# Properties predicted by machine learning for materials that may not exist (not first-principles results)

| compound | symmetry | system | theory | remark | result |
|---|---|---|---|---|---|
| Ni4Te2MoO12 | P21 | - | ML-DFT-HSE06 | - | electronic permittivity 4.34 |
| Fe2Cu9Ni12Ag3Pd | Pm | - | ML-DFT-r2SCAN | - | bulk modulus 175 GPa |
| P63/mmc WS2(0001) on F-43m BAs(110) | - | - | ML-r2SCAN+rVV10 with HSE06 band edges | - | valence offset (film less substrate) -0.05 eV |
| As1 Sb2 | P-3, trigonal | - | ML-DD-RSH-CAM | - | predicted band gap 0.23 eV |
| Ga0.0625Al0.9375As/In0.625Al0.3125Ga0.0625As0.75P0.25 interface on a (001) GaAs substrate | - | - | ML-HSE06+SOC | this method failed a lab check | electron barrier from the first layer into the second -0.20 eV |
| Bi2 Ru1 Sr1 | Immm, orthorhombic | - | ML-r2SCAN+rVV10 | - | shear modulus 27.1 GPa |
| Hg1 K3 Pd8 | R3m, rhombohedral | - | ML-DFT-r2SCAN | - | predicted band gap 0.00 eV |
| Rb1 S2 Sb1 | P-1, triclinic | Cu(Sb) | ML-DFT-HSE06 | further charges may be stable | transition level above valence band (0/-1) 0.72 eV |
| Ba1 O7 Sr1 Yb2 | P-1, triclinic | - | ML-r2SCAN+U | - | shear modulus 52 GPa |
| As1 Pt1 Sm1 | P6_3/mmc, hexagonal | (10-10) surface | an ML model of the study of adsorption in HSE06+D4 (starting from r2SCAN's structures) | - | adsorption energy of H by HSE06+D4 -0.91 eV |
| bilayer CrAgAs2S6 | - | - | ML-r2SCAN+rVV10 | this method failed a lab check | work of separation 0.281 J/m² |
| PtPuU3N8 | I4mm | neutral N vacancy, N-rich | ML-DFT-r2SCAN | - | formation energy 0.15 eV |
| Y2RhSi2 | C2/m | - | ML-DFT-r2SCAN | - | formation energy -1.04 eV per atom |
| Hg1 In9 Mo5 O32 Ta1 | P2, monoclinic | temperature: 300 | ML-DFT-r2SCAN | - | mean lattice thermal conductivity with one isotope of each element at 300 K by the Boltzmann equation in r2SCAN 2.69 W/(m K) |
| AlP0.5625As0.4375/InP interface on a (001) InP substrate | - | - | ML-HSE06+SOC | this method failed a lab check | electron barrier from the first layer into the second -0.08 eV |
| Au2 Ga2 Sr1 | P2_1/m, monoclinic | (11-2) surface | ML-r2SCAN+rVV10 | - | work function 3.75 eV |